{"formula": "Mg2Y on GaAs(110)", "xc": "ML-r²SCAN with HSE06 band edges", "remark": "this method failed a lab check", "Schottky barrier height for electrons [eV]": 0.47}
{"formula": "S4 Y2 Zn1", "sg": "Pnma", "case": "vanadium incorporated on the Zn sublattice", "xc": "ML-HSE06", "remark": "further charges may be stable", "(0/-1) acceptor level above the valence band [eV]": 3.25}